Rough figures, taken from calculations and perturbed at random

Q: What does approximate DFT-HSE06 give for a P–P defect pair (P_Si–P_Si) in hafnon (hafnium silicate) (remark: some electrons of P_Si–P_Si(-4) may be the host's own; P_Si–P_Si(-4) may not be converged; some electrons of P_Si–P_Si(-6) may be the host's own; P_Si–P_Si(-6) may not be converged; the host may rearrange around P_Si–P_Si(-6))?
A: The trap level Et − Ev (6-/4-) is 6.54 eV.

Task: estimate the approximate DFT-HSE06 result for Fe on Ga's site next to a vacancy of N in wurtzite GaN in P63mc.
Answer: trap level Et − Ev (2+/3+) 0.13 eV

Q: What does approximate DFT-HSE06 give for a Zr–O defect pair (Zr_Al–O_N) in aluminum nitride?
A: The Eb (Fermi energy at the conduction band edge, positive if bound) is 1.63 eV.

Task: estimate the approximate DFT-HSE06 result for interstitial vanadium diffusion in indium oxide in Ia-3 (bixbyite, 5+ charge state).
Answer: migration barrier in all three dimensions 1.24 eV

Task: estimate the approximate DFT-HSE06 result for Sr on La's site next to a vacancy of O in hexagonal La2O3 in P-3m1.
Answer: Eb ((Sr_La-V_O)⁻ formed from Sr_La⁻ + V_O⁰, positive if bound) -0.22 eV

Q: What does approximate DFT-HSE06 give for Br migration by the interstitial mechanism in SnO2 in P42/mnm (rutile, charge -1) (remark: In r2SCAN a form with the displaced host atom further from the guest, or the host further rearranged, lies up to 0.5 eV below the lowest compact form)?
A: The migration energy along [0 0 1] is 0.29 eV.

Q: What does approximate DFT-HSE06 give for a Ti–As defect pair (Ti_Si–As_Si) in 4H-silicon carbide in P63mc?
A: The Eb (Fermi energy at the valence band edge, positive if bound) is 0.26 eV.

Q: What does approximate DFT-HSE06 give for Ga on Si's site next to Zn on Si's site in diamond cubic Si in Fd-3m?
A: The trap level Et − Ev (-/0) is 0.45 eV.

Q: What does approximate DFT-HSE06 give for a Cu–Mg defect pair (Cu_i–Mg_Si) in alpha-quartz silica (remark: Mg_Si–Cu_i(+1) can rearrange into a lower defect; Mg_Si–Cu_i can rearrange into a lower defect; the host may rearrange around Mg_Si(0))?
A: The Eb ((Mg_Si-Cu_i)⁺ formed from Mg_Si⁰ + Cu_i⁺, positive if bound) is 3.28 eV.

Task: estimate the approximate DFT-HSE06 result for N on O's site next to interstitial Zn in wurtzite ZnO in P63mc.
Answer: Eb (neutral defects, positive if bound) 2.99 eV

Task: estimate the approximate DFT-HSE06 result for a H–Si defect pair (H_i–Si_As) in cubic boron arsenide.
Answer: Eb (neutral defects, positive if bound) 1.99 eV

Q: What does approximate DFT-HSE06 give for Al on Si's site next to C on N's site in β-Si3N4 in P63/m?
A: The trap level Et − Ev (-/0) is 2.03 eV.

Task: estimate the approximate DFT-HSE06 result for a La–Cl defect pair (La_Zr–Cl_O) in baddeleyite (zirconia).
Answer: Eb ((Cl_O-La_Zr)⁰ formed from Cl_O⁺ + La_Zr⁻, positive if bound) 0.55 eV

Q: What does approximate DFT-HSE06 give for F on O's site next to Mg on Al's site in α-Al2O3 in R-3c?
A: The Eb (neutral defects, positive if bound) is 8.17 eV.

Task: estimate the approximate DFT-r2SCAN result for interstitial vanadium diffusion in tungsten diselenide in P63/mmc (bulk 2H, 2+ charge state, unpaired electrons: 3) (remark: r2SCAN's barrier changed by -0.15 eV from the smaller supercell to the larger, so it may not be converged in the cell's size; In r2SCAN, at the lowest form or the saddle, the supercell's whole layers have slid past each other by 0.3 Å, which one atom in a real crystal can't cause, so the real barrier may differ).
Answer: E_mig within the (0 0 1) plane 1.14 eV

Q: What does approximate DFT-r2SCAN give for Cu migration by the vacancy mechanism in NiSi2 in Fm-3m (fluorite-type, on Ni's site, paired with a vacancy of Ni) (remark: In r2SCAN the search met a form with two or more host atoms on other elements' sites, 2.9 eV under the path's top)?
A: The migration barrier in all three dimensions is 3.51 eV.

Q: What does approximate DFT-HSE06 give for a Li–Zr defect pair (Li_i–Zr_Hf) in monoclinic hafnium oxide (remark: some electrons of Zr_Hf–Li_i(0) may be the host's own; some electrons of Zr_Hf–Li_i(-1) may be the host's own)?
A: The trap depth Ec − Et (-/0) is 0.39 eV.

Q: What does approximate DFT-HSE06 give for a Ta–Se defect pair (Ta_Mo–Se_S) in molybdenite (molybdenum disulfide) in P63/mmc?
A: The Eb (neutral defects, positive if bound) is -0.18 eV.

Q: What does approximate DFT-HSE06 give for a H–Mg defect pair (H_i–Mg_Ti) in rutile titanium dioxide in P42/mnm (remark: sensitive to the host's soft mode)?
A: The Eb ((Mg_Ti-H_i)⁻ formed from Mg_Ti²⁻ + H_i⁺, positive if bound) is 0.08 eV.

Task: estimate the approximate DFT-HSE06 result for N on O's site in HfZrO4 in Pc (an ordered alloy) (remark: the host may rearrange around N_O(+5); N_O(+5) may not be converged).
Answer: trap level Et − Ev (3+/5+) 1.23 eV

Q: What does approximate DFT-HSE06 give for a Na–Ag defect pair (Na_Zn–Ag_Zn) in zinc-blende ZnS (remark: the host may rearrange around Ag_Zn–Na_Zn(+1))?
A: The Eb ((Ag_Zn-Na_Zn)⁺ formed from Ag_Zn⁺ + Na_Zn⁻ + h⁺, positive if bound) is 0.5 eV.

Task: estimate the approximate DFT-r2SCAN result for C migration by the interstitial mechanism in Ga2O3 in C2/m (β-phase, charge +4).
Answer: migration energy along [0 1 0] 1.44 eV

Q: What does approximate DFT-HSE06 give for an Y–Ga defect pair (Y_Sn–Ga_Sn) in alpha-tin monoxide?
A: The trap level Et − Ev (0/2+) is 0.17 eV.

Q: What does approximate DFT-HSE06 give for Ga on As's site next to Zn on Ga's site in zinc-blende GaAs in F-43m?
A: The trap level Et − Ev (2-/-) is 1.18 eV.